# Approximate values from a learned model for possibly hypothetical materials (not simulated directly)

compound; space group; theory; E_f [eV atom⁻¹]
DyNiGe4; Cmmm; ML-r²SCAN; -0.41
Mg5Pb3; P63/mcm; ML-r²SCAN; -0.09
AlPd3Y2; P63/mmc; ML-r²SCAN; -0.91
V36PdBi17C18; P-6m2; ML-r²SCAN; -0.32
As2MgSi; P-4m2; ML-r²SCAN+rVV10; -0.32
AgAs2GaH2Sr2; P3m1; ML-r²SCAN; -0.74
BiGeHLa2O2SbTh2; Pmm2; ML-r²SCAN; -2.03
C2HgN7Sr6; P21/c; ML-r²SCAN; -0.82